Approximate values from a learned model (not simulated directly).

When Cs<sub>2</sub>CuAuO<sub>2</sub> in P-1 is calculated with ML-r2SCAN+U, the K<sub>0</sub> is 22.9 GPa.
When the AlAs<sub>1−x</sub>P<sub>x</sub> (x = 0.25)/Al<sub>x</sub>Ga<sub>1−x</sub>As (x = 0.6875) heterojunction on a (001) In<sub>0.75</sub>Ga<sub>0.25</sub>P substrate is calculated with ML-HSE06 + spin-orbit coupling (remark: this method failed a lab check), the band offset CBM(second layer) − CBM(first layer) is 0.29 eV.
When Pm-3m ScAl3(100) on F-43m AlSb(100) is calculated with ML-r2SCAN+rVV10 with HSE06 band edges (remark: this method failed a lab check), the n-type Schottky barrier is 1.07 eV.
We ran ML-r²SCAN on a-Zr<sub>47</sub>Y<sub>45</sub>Al<sub>8</sub> (at.%) (remark: a learned potential made the glass) and found that its dens. is 5.25 g cm⁻³.
When the (021) facet of Nb<sub>4</sub>AuAl in Cmmm is calculated with ML-RPBE, the RPBE E<sub>ad</sub>(OH) is -1.47 eV.
We ran ML-r2SCAN+rVV10 on P6<sub>3</sub>/mmc Mg(0001)/Imm2 Cu<sub>2</sub>SnTe<sub>3</sub>(010) (remark: this method failed a lab check) and found that its ideal work of separation (W<sub>sep</sub>) is 0.86 J/m².
We ran ML-r²SCAN on the (110) facet of Ta<sub>2</sub>Al<sub>2</sub>PtSi in Amm2 and found that its work function φ is 4.46 eV.
We ran ML-r2SCAN+rVV10 with HSE06 band edges on the Pt(110)/1L-GaS contact (remark: this method failed a lab check) and found that its n-type Schottky barrier is 1.03 eV.
We ran ML-r2SCAN+rVV10 on P-3m1 SrMg<sub>2</sub>As<sub>2</sub>(0001)/P6<sub>3</sub>mc ZnO(10-10) (remark: this method failed a lab check) and found that its ideal work of separation (W<sub>sep</sub>) is 1.52 J/m².
When Cu3NbO4 in P2/c is calculated with ML-r²SCAN, the electron band mass is 1.36 m_0.
When the Si(110)/LaZn<sub>4</sub> interface is calculated with ML-r²SCAN, the interface energy per unit area is 0.58 J/m².
When the Si<sub>1−x</sub>Ge<sub>x</sub> (x = 0.84375)/Si<sub>1−x</sub>Ge<sub>x</sub> (x = 0.78125) heterojunction on a (001) Si<sub>0.40625</sub>Ge<sub>0.59375</sub> substrate is calculated with ML-HSE06 + spin-orbit coupling (remark: this method failed a lab check), the band offset CBM(second layer) − CBM(first layer) is -0.03 eV.
We ran ML-HSE on a tellurium-on-yttrium antisite defect (Te<sub>Y</sub>) in Y<sub>2</sub>GeTe<sub>4</sub> in Fd-3m (remark: further charges may be stable) and found that its ε(0/−) − E<sub>v</sub> is 0.41 eV.
We ran ML-r²SCAN on Zn in the Ta matrix (T = 600 K) and found that its GB segregation free energy is -0.81 eV.
We ran ML-HSE on Mn<sub>2</sub>ZnIn<sub>4</sub>CoF<sub>12</sub> in Pnnm and found that its optical permittivity ε<sub>opt</sub> is 3.26.
When the (301) facet of Ti<sub>2</sub>GeO<sub>5</sub> in Pnma (from the bulk band edges) is calculated with ML-HSE, the IP is 6.46 eV.